Machine-learning estimates

| crystal | space group | method | E<sub>onset</sub> (direct absorption, α = 1/μm) [eV] |
|---|---|---|---|
| monoclinic C<sub>6</sub>H<sub>8</sub>LiN<sub>3</sub>O<sub>2</sub> | P2<sub>1</sub> | ML-r2SCAN+rVV10 shifted to the HSE06 gap | 5.21 |